These calculated values have been blurred a little, so none is exact

crystal; system; theory; remark; result
monoclinic HfO2; Ca–Ti complex (Ca_Hf–Ti_Hf); approximate HSE06; "the host may rearrange around Ca_Hf–Ti_Hf(0); the host may rearrange around Ca_Hf(0)"; association energy (> 0 is attractive) for (Ca_Hf-Ti_Hf)× formed from Ca_Hf× + Ti_Hf× 0.25 eV
cubic ZnS; Na–H complex (Na_Zn–H_i); approximate HSE06; -; association energy (> 0 is attractive) for (Na_Zn-H_i)× formed from Na_Zn′ + H_i• 1.22 eV